Estimated by a model fitted to DFT

[ML-estimated HSE06] SiC [P63mc], vacancy-mediated Bi diffusion, 4H, on C's site, paired with a vacancy of C, charge 0: migration enthalpy = 5.38 eV
[ML-predicted r2SCAN] GaP [F-43m], arsenic migration by the interstitial mechanism, zinc-blende, charge +1: migration barrier = 0.7 eV
[surrogate HSE06] SiGe, diffusing I interstitials, q = +1, ordered zinc-blende: migration enthalpy = 1.9 eV
[ML-predicted r2SCAN] fluorite-type NiSi2, Ag on the Si site paired with a Si vacancy: activation energy for migration = 1.89 eV